# Output of a DFT surrogate for materials that may not exist

At the ML-r2SCAN with hybrid band edges level, GaScO3 on top of monolayer MoS2 (remark: a learned potential made the glass; this method failed a lab check) shows an electron barrier of 1.72 eV.